Machine-learning estimates, not calculations

tungsten disulfide (0001)/hafnium diselenide (0001) by ML-r2SCAN+rVV10 → work of separation 0.25 J/m²
ruthenium(10-11)/YNi2(111) by ML-r2SCAN+rVV10 → work of separation 3.99 J/m²
calcium carbonate (0001)/molybdenum diselenide (0001) by ML-r2SCAN+rVV10 → work of separation 0.28 J/m²
titanium ditelluride (0001)/TlAgTe(001) by ML-r2SCAN+rVV10 (remark: this method failed a lab check: work of separation) → work of separation 0.27 J/m²
molybdenum monoboride (001)/SrHg(100) by ML-r2SCAN+rVV10 → work of separation 2.25 J/m²
Ta4AlC3(0001)/hexagonal carbon(0001) by ML-r2SCAN+rVV10 → work of separation 1.1 J/m²
holmium monosulfide (100)/bismuth oxytelluride (101) by ML-r2SCAN+rVV10 (remark: this method failed a lab check: work of separation) → work of separation 1.29 J/m²
Ru7B3(0001)/YMg(100) by ML-r2SCAN+rVV10 → work of separation 4.03 J/m²
magnesium diboride (10-11)/ThCu2P2(0001) by ML-r2SCAN+rVV10 (remark: this method failed a lab check: work of separation) → work of separation 1.48 J/m²
calcium zirconate (010)/aluminum carbide (0001) by ML-r2SCAN+rVV10 → work of separation 1.49 J/m²
Ti(0001) on ZnWO4(010) (wolframite structure) by ML-r2SCAN+rVV10 (remark: this method failed a lab check: a work of adhesion's change between two substrates) → work of separation 3.62 J/m²
Cu3Au(111) on an Y-terminated yttrium diboride (11−21) (aluminium diboride type) substrate by ML-r2SCAN+rVV10 (remark: this method has passed no lab check, and failed one on pairs that react) → work of separation 2.33 J/m²